Estimated by a model fitted to DFT

I4122 CdAs2(100) on P63/mmc GaS(0001) by ML-estimated r2SCAN+rVV10 → work of separation per unit area 0.35 J/m^2